Output of a DFT surrogate for known or invented materials

With ML-DFT (r2SCAN), we obtain for the (105) surface of CoPt4 in I4/mmm a vacuum work function of 5.45 eV.
Calculations on a (1 0 1) slab of triclinic intermetallic HfCuAl5 in P1, no. 1 with ML-DFT (r2SCAN) yield a vacuum work function of 4.30 eV.
Calculations on the (221) surface of Zr3Zn2La in P4132 with ML-DFT (r2SCAN) yield a vacuum work function of 3.25 eV.
With ML-DFT (r2SCAN), we obtain for the (001) surface of Ga3MgIn in Cmcm a vacuum work function of 4.09 eV.